Estimated by a model fitted to DFT

## θ-Al2O3, In at a site normally held by Al and the Be-on-Al substitution side by side
ML-estimated HSE06 results
energy gain upon Be_Al(-1) + In_Al(0) → Be_Al–In_Al(-1): 0.11 eV

## germanium, complex of aluminum at a germanium site and an extra, interstitial chromium atom
ML-estimated HSE06 results
binding energy (positive if they attract) (Fermi level at mid-gap): 0.62 eV

## 4H-SiC, Si_i defect adjacent to the Te_C substitutional defect
estimated HSE06 results
complex binding energy for total charge -1: 1.42 eV

## zinc-blende ZnTe, single Sr atom replacing Zn adjacent to a single Ni atom replacing Zn
ML-HSE06 results
binding energy in the neutral charge state: 0.16 eV

## wurtzite GaN (P63mc), nearest-neighbour pair of Na on the Ga sublattice and one Sn atom in place of a host Ga atom
ML-estimated HSE06 results
association energy for Na_Ga(-1) + Sn_Ga(+1) → Na_Ga–Sn_Ga(0): 0.6 eV

## α-quartz SiO2 (P3221), interstitial Na next to interstitial vanadium (V, which isn't a vacancy)
ML-estimated HSE06 results
binding energy (Na_i′ + vanadium_i^{×} -> (Na_i-vanadium_i)′, energy cost of separating the pair): 1.18 eV

## B1 MgO, K at an interstitial site paired with a single H interstitial at nearest-neighbour distance
ML-HSE06 results
binding energy (positive if they attract) (between neutral defects): 3.15 eV

## diamond cubic Si, N_Si-Si_i pair
ML-HSE06 results
neutral complex dissociation energy: 3.06 eV

## zinc-blende InP, Mn on the In sublattice as a nearest neighbour of Li substituting for In
estimated HSE06 results
binding energy, neutral complex from neutral partners: 0.64 eV

## B4 ZnO, nearest-neighbour configuration of Mo at a site normally held by Zn and Br on the O sublattice
ML-estimated HSE06 results
pair binding energy at total charge +4: -1.6 eV

## HfO2 (Pca21), Lu at a site normally held by Hf paired with an extra O atom between lattice sites at nearest-neighbour distance
ML-predicted HSE06 results
binding energy of the -1 complex: 0.28 eV

## monoclinic ZrO2, Zn substituting for Zr beside Cu on the Zr site
surrogate HSE06 results
binding energy (positive if they attract) (Cu_Zr(-1) + Zn_Zr(0) → Cu_Zr–Zn_Zr(-1)): 1.19 eV